Bi$_2$AsS$_2$ in C2/m, chlorine on the sulfur site (ClS); ML-HSE06 (remark: further charges may be stable); transition level above valence band (+1/0) 0.63 eV
Sc$_2$SeS$_2$ in Immm, fluorine on the selenium site (FSe); ML-r2SCAN with HSE06 band edges (remark: further charges may be stable); transition level above valence band (+1/0) 2.11 eV